tetragonal GaInLi$_2$Te$_4$ (space group I-4), missing Li atom; ML-r2SCAN+rVV10 with HSE06 band edges (remark: further charges may be stable); trap level E$_t$ − E$_v$ (0/-1) 0.32 eV
hexagonal Bi$_2$K$_4$RbCs (space group P-6m2); ML-HSE06 hybrid DFT; predicted bandgap energy 0.33 eV
Er$_5$Si$_3$–H-terminated diamond (110) interface; ML-r2SCAN meta-GGA; energy per unit interface area 0.50 J/m²
Ca0.5Pb0.5Zr0.5Sn0.5O3/BaTiO3 on LSAT(001); an ML model of a dielectric-dependent hybrid + spin-orbit coupling (remark: this method failed a lab check); barrier height for electrons going from the first layer to the second layer -1.94 eV
stack with Na oxide between amorphous SiO$_2$ and amorphous HfO$_2$; ML-r2SCAN meta-GGA (remark: a learned potential made the glass; this method failed a lab check; the HfO2 is largely crystalline); V$_{th}$ shift -1.634 V
KNa7Pb2O7 (space group P21/c); ML-HSE06 with spin-orbit coupling where it matters, over all directions; electron band mass 0.88 m_e
cubic MgAl$_2$O$_4$ (100) with a rhombohedral NaErS$_2$ (10-14) overlayer; ML-r2SCAN+rVV10 (remark: this method failed a lab check); interface separation energy 1.45 J/m²
rhombohedral Rh$_2$Pt$_5$Zr$_2$Y$_3$Sr$_4$ (space group R-3m); ML-r2SCAN meta-GGA; predicted bandgap energy 0.00 eV
rhombohedral BiDy$_3$K$_4$Se$_8$ (space group R-3m), neutral missing Se atom, Se-rich regime; ML-r2SCAN+rVV10; formation energy 3.73 eV
rhombohedral GePoO$_4$ (space group R32); ML-r2SCANh; high-frequency dielectric constant 4.40
a-YPbO$_x$ (Y:Pb = 84:16); ML-r2SCAN+rVV10 (remark: a learned potential made the glass); gravimetric density 5.76 g/cm^3
Al$_2$O$_3$–AuV interface; ML-r2SCAN meta-GGA (remark: a learned potential made the glass); unrelaxed work of separation 1.10 J/m²